Estimates from a network trained on simulations for real and hypothetical materials (not simulated directly):

* HfCu₅Ge (P4/mmm, #123): ML-r2SCAN interband ε2 (0.75 eV) 38.3
* YTiRh2H12 (R-3m): ML-r2SCAN interband ε2 (0.75 eV) 11.1